Values estimated by a neural network for known or invented materials (not first-principles results):

| Crystal | Method | Remark | Schottky barrier Φ$_{n}$ [eV] |
|---|---|---|---|
| monolayer Bi2Te3 on Mo(110) | ML-r2SCAN+rVV10 with HSE06 band edges | this method failed a lab check | -0.68 |
| monolayer ZrSe2 on Ir(111) | ML-r2SCAN+rVV10 with HSE06 band edges | this method failed a lab check | 0.47 |
| 1L-PdS$_{2}$ contacted by NbN(100) | ML-r2SCAN+rVV10 with HSE06 band edges | this method failed a lab check | 0.80 |
| 1L-GeS contacted by HfTe$_{2}$ | ML-r2SCAN+rVV10 with HSE06 band edges | this method failed a lab check | 1.72 |
| monolayer MoSSe (S side down) on Nb(100) | ML-r2SCAN+rVV10 with HSE06 band edges | this method failed a lab check | 0.85 |
| 1L-SnS contacted by TiS$_{2}$ | ML-r2SCAN+rVV10 with HSE06 band edges | this method failed a lab check | 1.89 |
| 1L-phosphorene contacted by AuIn$_{2}$(111) | ML-r2SCAN+rVV10 with HSE06 band edges | this method failed a lab check | 0.37 |
| 1L-WSSe (S side down) contacted by Y(0001) | ML-r2SCAN+rVV10 with HSE06 band edges | this method failed a lab check | 0.61 |
| monolayer BiOCl on HfTe2 | ML-r2SCAN+rVV10 with HSE06 band edges | this method failed a lab check | 0.19 |
| 1L-GaS contacted by Mg(10$\bar{1}$0) | ML-r2SCAN+rVV10 with HSE06 band edges | this method failed a lab check | 0.35 |
| 1L-MoSi$_{2}$N$_{4}$ contacted by Ga(010) | ML-r2SCAN+rVV10 with HSE06 band edges | this method failed a lab check | 0.79 |
| 1L-PtSe$_{2}$ contacted by Sn(101) | ML-r2SCAN+rVV10 with HSE06 band edges | this method failed a lab check | 0.73 |
| 1L-Sb$_{2}$Te$_{3}$ contacted by Os(0001) | ML-r2SCAN+rVV10 with HSE06 band edges | this method failed a lab check | -0.22 |
| 1L-MoSe$_{2}$ contacted by CoSi$_{2}$(110) | ML-r2SCAN+rVV10 with HSE06 band edges | this method failed a lab check | 0.68 |
| 1L-WSe$_{2}$ contacted by Sb(0001) | ML-r2SCAN+rVV10 with HSE06 band edges | this method failed a lab check | 0.60 |
| monolayer arsenene on Cu(110) | ML-r2SCAN+rVV10 with HSE06 band edges | this method failed a lab check | 0.64 |
| 1L-PtS$_{2}$ contacted by Ta(110) | ML-r2SCAN+rVV10 with HSE06 band edges | this method failed a lab check | 1.95 |
| 1L-HfS$_{2}$ contacted by Pb(110) | ML-r2SCAN+rVV10 with HSE06 band edges | this method failed a lab check | 0.24 |
| 1L-MoSi$_{2}$N$_{4}$ contacted by Fe(100) | ML-r2SCAN+rVV10 with HSE06 band edges | this method failed a lab check | -0.09 |
| 1L-ZrS$_{3}$ contacted by ZrTe$_{2}$ | ML-r2SCAN+rVV10 with HSE06 band edges | this method failed a lab check | 0.36 |
| 1L-ZrNCl contacted by In(101) | ML-r2SCAN+rVV10 with HSE06 band edges | this method failed a lab check | 0.16 |
| 1L-ZrSe$_{2}$ contacted by PtTe | ML-r2SCAN+rVV10 with HSE06 band edges | this method failed a lab check | 0.24 |
| monolayer MoSi2N4 on TaS2 | ML-r2SCAN+rVV10 with HSE06 band edges | this method failed a lab check | 1.99 |
| monolayer ZrS3 on ZrSiTe | ML-r2SCAN+rVV10 with HSE06 band edges | this method failed a lab check | 0.29 |